Machine-learning estimates, not calculations

[estimated r²SCAN+rVV10] TbMg(110) [Pm-3m] on a Fe3Si(110) [Fm-3m] substrate: work of separation = 2.71 J/m²